However they are worded, all statements below give machine-learned estimates of the named method's results, not calculations or measurements. Some random noise has been added.

Note on the NbRh3/Si(001) interface with Mg on a host lattice site (remark: an idealized interface): interfacial dopant segregation energy with ML-predicted r2SCAN is -3.4 eV.
Method: ML-predicted r2SCAN; property: solute segregation energy (energy with the dopant at its preferred interface site less that with it in the semiconductor); structure: substitutional In at the plane of contact between HfGe and SiGe(001) (remark: an idealized interface); value: about -0.5 eV.
With exchange and correlation described by ML-predicted r2SCAN, the interface segregation energy (lowest-energy interface site minus semiconductor bulk site) for one Ni atom in an interstitial position at the interface of Ir on Si(001) (remark: an idealized interface) is -1.8 eV.
Within the ML-predicted r2SCAN approximation, the best-site segregation energy for Si occupying one Ge site at an interface site in the Zr2Si (relaxed from COD 2310931)/Ge(111) stack (remark: an idealized interface) takes the value about -0.1 eV.
Going by ML-predicted r2SCAN, the segregation energy for C at a site normally held by Si in the interfacial region of Ag/Si(110) (remark: an idealized interface) should be about -0.7 eV.
The ML-predicted r2SCAN value of the dopant segregation energy for the Ti interstitial at the plane of contact between LaSi and Ge(110) (remark: an idealized interface) is -2.9 eV.
Method: ML-predicted r2SCAN; property: segregation energy (final minus initial energy as the dopant leaves the semiconductor interior for the best interface site); structure: interstitial Pt at the boundary between SiGe(110) and a film of Tm (hcp) (remark: an idealized interface); value: -2.4 eV.
The value we adopt for the ML-predicted r2SCAN segregation energy (final minus initial energy as the dopant leaves the semiconductor interior for the best interface site) of an interstitial N atom at the buried interface of Sn-covered Ge(111) (remark: an idealized interface) is about -1.6 eV.
In ML-predicted r2SCAN, the segregation energy associated with the CaGe/Si(001) interface with Sn substituting for Si (remark: an idealized interface) is -0.9 eV.
